compound  symmetry  case  method  remark  result
amorphous Y55Sr32Nb13 oxide  -  -  ML-r2SCAN meta-GGA  a learned potential made the glass  static dielectric constant 17
monoclinic ZnZr6N3  No. 11  (100) face  ML-r2SCAN meta-GGA  -  surface energy 1.7 J/m²
amorphous 36.1In2O3–63.9HfO2 (mol%)  -  -  ML-r2SCAN meta-GGA  a learned potential made the glass  static dielectric constant 18
BaCaMgSbAs  Cmc21  (100) surface, from the bulk band edges  ML-HSE06 hybrid DFT  -  ionization potential 3.9 eV
cubic chromium  No. 229  dilute Ni solute  ML-r2SCAN meta-GGA  -  heat of solution from its element 0.5 eV
a-Ge21Si30As18Te31  -  -  ML-r2SCAN+rVV10  a learned potential made the glass  Young's modulus 38 GPa
In0.4375Ga0.5625As/MgS (substrate: GaAs(001))  -  -  ML-HSE06 with spin–orbit coupling  this method failed a lab check  electron barrier from the first layer into the second 0.9 eV
K2Pu2O7  C2  (110) surface  ML-r2SCAN+rVV10  -  ionization potential 4.7 eV